Surrogate-model predictions for real and hypothetical materials (not calculations):

ML-DFT (r2SCAN) gives Sc and Ag on each other's sites in ScAgGe2 in P4/mmm (charge: 0) an energy to exchange two nearby atoms of 0.85 eV.
ML-r2SCAN+U gives monoclinic Y₂PtSnO₆ in P2₁/c a bulk modulus of 171 GPa.
ML-DFT (r2SCAN) predicts that tetragonal Ta₅Mn₄Fe in P4/mmm has an energy of formation of -0.10 eV per atom.
ML-r2SCAN with hybrid band edges gives the a-Ir₀.₇Sn₀.₃O₂/4H-SiC interface (remark: a learned potential made the glass; this method failed a lab check) an electron barrier of -0.24 eV.